Machine-learning estimates, not calculations

monoclinic hafnium dioxide, V(O)–Na(i) center by ML-estimated DFT-HSE06 -> association energy ((V(O)–Na(i))[+1] formed from V(O)[0] + Na(i)[+1], positive means attraction) 0.64 eV
disilicon dinitride oxide [Cmc21, no. 36], Ga(N)–H(i) center by surrogate DFT-HSE06 -> association energy (EF at midgap, positive means attraction) 1.58 eV
4H-carborundum [P63mc, no. 186], Mn(i)–N(i) center by ML-DFT-HSE06 -> association energy ((Mn(i)–N(i))[+2] formed from Mn(i)[+2] + N(i)[0], positive means attraction) 2.16 eV
α-aluminium oxide, Cu(Al)–H(i) center by ML-predicted DFT-HSE06 -> association energy (EF at midgap, positive means attraction) 1.89 eV
zinc-blende gallium(III) arsenide, C(As)–In(Ga) center by estimated DFT-HSE06 -> association energy (EF at the CBM, positive means attraction) 0.07 eV
molybdenite (molybdenum(IV) sulfide) [P63/mmc, no. 194], N(S)–Cu(i) center by estimated DFT-HSE06 -> association energy (neutral pair from neutral constituents, positive means attraction) 2.08 eV
c-boron nitride, Hf(B)–V(N) center by ML-DFT-HSE06 -> association energy ((Hf(B)–V(N))[-2] formed from Hf(B)[-1] + V(N)[-1], positive means attraction) 5.96 eV
2H-aluminium nitride, C(Al)–Ti(Al) center by ML-DFT-HSE06 -> association energy ((C(Al)–Ti(Al))[+2] formed from C(Al)[+1] + Ti(Al)[+1], positive means attraction) -0.01 eV